## Pd5SbTe (P4/mmm)
ML-r²SCAN results
450 nm reflectance: 44 %

## cobalt zirconium iron nitride (CoZr2FeN4) (I-4)
ML-r²SCAN results
spin polarisation at the Fermi level: -93 %

## Pr(SeO4)I (P2_1/c)
ML-r²SCAN results
phonon free energy Fph(1000 K): -294 meV/atom

## Ag2ZnGeS4 (Pc), (010)-oriented surface
ML-r²SCAN results
directionally averaged tensile surface stress: 0.2 N/m